Surrogate-model predictions

Within estimated r2SCAN+rVV10, the Nb$_{2}$AlC(0001) [P6$_{3}$/mmc]/NiSi$_{2}$(110) [Fm$\bar{3}$m] interface is found to have a work per unit area to separate the interface into two free surfaces of 4.45 J m-2. Within estimated r2SCAN+rVV10, the Zr$_{3}$Si(100) [P4$_{2}$/n]/LaAlO$_{3}$(01$\bar{1}$2) [R$\bar{3}$c] interface (remark: this method failed a lab check: work of separation) is found to have a work per unit area to separate the interface into two free surfaces of 1.98 J m-2. Within estimated r2SCAN+rVV10, the Ag(100) [Fm$\bar{3}$m]/IrGe(011) [Pnma] interface is found to have a work per unit area to separate the interface into two free surfaces of 2.04 J m-2. Within estimated r2SCAN+rVV10, the KBr(100) [Fm$\bar{3}$m]/CdZnTe$_{2}$(001) [P$\bar{4}$m2] [zincblende (100)] interface is found to have a work per unit area to separate the interface into two free surfaces of 0.32 J m-2. Within estimated r2SCAN+rVV10, P21/m Ir4Si5(001) on F-43m InP(100) (remark: this method failed a lab check: work of separation) is found to have a work per unit area to separate the interface into two free surfaces of 2.39 J m-2. Within estimated r2SCAN+rVV10, scheelite-structured CaWO$_{4}$(112) with an Al(001) overlayer (remark: this method failed a lab check: a work of adhesion's change between two substrates) is found to have a reversible work per unit area to separate the interface into two free surfaces of 0.62 J m-2. P63/mmc Os(10-11) on P63/mmc Be(0001) was studied in estimated r2SCAN+rVV10, where its work per unit area to separate the interface into two free surfaces equals 4.89 J m-2. the LaRu$_{2}$(110) [Fd$\bar{3}$m]/BaO(100) [Fm$\bar{3}$m] interface was studied in estimated r2SCAN+rVV10 (remark: this method failed a lab check: work of separation), where its work per unit area to separate the interface into two free surfaces equals 1.41 J m-2.